Estimates from a network trained on simulations for materials that may not exist (not first-principles results)

CuLaNiSb$_2$Y$_2$ (space group I4$_1$md) by ML-DFT (PBEsol) → shear modulus 38.3 GPa
CaHgHfPbO6 (space group Pca21) by ML-r²SCAN+rVV10 → formation energy -2.24 eV/atom
AgNb0.75Sb0.25O3/K0.5Ag0.5Nb0.5Sb0.5O3 on Sr0.5Pb0.5HfO3(001) by an ML model of a dielectric-dependent hybrid with spin–orbit coupling (remark: this method failed a lab check) → hole barrier from the first layer into the second 0.43 eV
ZnGeP$_2$(110) with a Rh$_2$O$_3$(100) overlayer by ML-r²SCAN+rVV10 (remark: this method failed a lab check) → work of separation 2.13 J/m²
BiNi$_5$Y$_{12}$ (space group Immm) by ML-DFT (r2SCAN) → plasma frequency 1.55 eV
BIn$_3$S$_{12}$Sc$_4$ (space group Cmcm), temperature: 300 by ML-DFT (r2SCAN) → mean lattice thermal conductivity with one isotope of each element at 300 K by the Boltzmann equation in r2SCAN 2.36 W/(m K)
Te(10$\bar{1}$0) deposited on TiO$_2$(110) [P4$_2$/mnm] by ML-r²SCAN+rVV10 with HSE06 band edges → valence offset (film less substrate) 2.92 eV
ordered Mg$_{0.5}$Zn$_{0.5}$Te (space group I$\bar{4}$2d) by ML-hybrid DFT (HSE06) → electronic permittivity 6.04
B$_4$HfO$_{10}$Sn (space group Pbcn) by ML-r²SCAN+U (remark: without LO-TO splitting) → highest zone-center phonon frequency 1490 cm-1
Si$_{0.64}$Ti$_{0.36}$O$_{0.528}$N$_{0.981}$ glass by ML-r²SCAN+rVV10 (remark: a learned potential made the glass) → density 3.30 g/cm³
Sn$_{35}$Se$_{65}$ glass (at.%) by ML-r²SCAN+rVV10 (remark: a learned potential made the glass) → density 5.18 g/cm³
(01$\bar{1}$2)-oriented F$_3$Lu surface (space group R$\bar{3}$c) by ML-r²SCAN+U → ionization energy 9.40 eV